Estimates, from a fitted model

C3NTa2Tb2 has an ML-estimated Young modulus that is 390 gigapascals.
Yb2SnBr2Cl6 has an ML-estimated formation enthalpy that is -1.98 eV/atom.
Al0.8Co6.32W0.792Mo0.088 intermetallic has an ML-estimated elastic constant C44 that is 180 GPa.
the lead titanium tin oxide PbTi0.13Sn0.87O3 [P4mm] has an ML-estimated static dielectric constant that is 160.
Al3Se6Sm has an ML-estimated energy gap that is 2.06 eV.
SeSnTe has an ML-estimated energy gap that is 0.05 eV.
the europium erbium bromide Eu0.4Er0.6Br3 has an ML-estimated energy gap that is 2.86 eV.
Cl4I2PtRb2 has an ML-estimated energy gap that is 1.76 eV.